Learned estimates of DFT results for real and hypothetical materials (not first-principles results):

When Rb₂AgSb (rubidium silver antimonide) (space group Cmcm) is calculated with ML-r2SCAN+rVV10 and r2SCAN, the h⁺ polaron eff. mass is 3.3 m0.
We ran ML-DFT (r2SCAN) on Zr(TeO3)2 (space group P21) and found that its h⁺ polaron eff. mass is 7 m0.
We ran ML-DFT (r2SCAN) on Ca2Ta2O7 (space group Fd-3m) and found that its h⁺ polaron eff. mass is 5 m0.
When Ni2Nb2O7 (space group C2/m) is calculated with ML-DFT (r2SCAN), the h⁺ polaron eff. mass is 6 m0.
We ran ML-r2SCAN+rVV10 and r2SCAN on Sr3TaAs3O (space group Pnma) and found that its h⁺ polaron eff. mass is 1.3 m0.
When MnPO₃F (space group P2₁/c) is calculated with ML-r2SCAN+rVV10 and r2SCAN, the h⁺ polaron eff. mass is 14 m0.
We ran ML-DFT (r2SCAN) on CeFe₄P₁₂ (cerium iron phosphide) (space group Im3̄) and found that its h⁺ polaron eff. mass is 0.7 m0.
When RbNa3O2 (space group P-3m1) is calculated with ML-DFT (r2SCAN), the h⁺ polaron eff. mass is 18 m0.
When LaRuSb (space group F-43m) is calculated with ML-DFT (r2SCAN), the h⁺ polaron eff. mass is 0.7 m0.
We ran ML-r2SCAN+rVV10 and r2SCAN on PrLuSe₃ (praseodymium lutetium selenide) (space group Cmcm) and found that its h⁺ polaron eff. mass is 0.6 m0.
We ran ML-r2SCAN+rVV10 and r2SCAN on LiSbS₃ (space group Pnma) and found that its h⁺ polaron eff. mass is 1.6 m0.
We ran ML-r2SCAN+rVV10 and r2SCAN on Cs3TaPo4 (space group I-43m) and found that its h⁺ polaron eff. mass is 1.2 m0.